Approximate values from a learned model for materials that may not exist (not calculations)

## Te9W15C3Se6N2 (space group P21/m)
ML-revTPSS results
formation energy: -0.21 eV per atom

## SiB₂O₅ (space group Cmc2₁)
ML-r²SCAN results
formation energy: -2.67 eV per atom

## Rb₂KGa₃F₁₂ (space group R3̄m)
ML-r²SCAN results
formation energy: -3.04 eV per atom

## WRuBe₂ (space group Fm3̄m)
ML-r²SCAN results
formation energy: 0.01 eV per atom

## Ba₈Pt₃Ag (space group P3̄m1)
ML-r2SCAN+rVV10 results
formation energy: -0.52 eV per atom

## Y₃Zr₂Ge₉ (space group Ibam)
ML-GGA-PBEsol results
formation energy: -0.69 eV per atom

## Sc₃Rh₄Bi (space group R3̄m)
ML-r²SCAN results
formation energy: -0.83 eV per atom

## calcium ferrite-type strontium scandate
ML-r2SCANh results
formation energy: -3.70 eV per atom